Predictions of a model fitted to DFT for real and hypothetical materials.

| crystal | space group | theory | energy separation between the two highest valence bands [eV] |
|---|---|---|---|
| monoclinic SbBa<sub>2</sub>BiO<sub>6</sub> | - | ML-r²SCAN | 1.14 |
| Na<sub>2</sub>CaO<sub>2</sub> | C2/c, #15 | ML-r²SCAN | 0.01 |
| Sr<sub>2</sub>CsGaS<sub>4</sub> | P2<sub>1</sub>/c, #14 | ML-r²SCAN+rVV10 | 0.00 |
| KTePSe<sub>4</sub> | I4/mcm, #140 | ML-r²SCAN+rVV10 | 0.02 |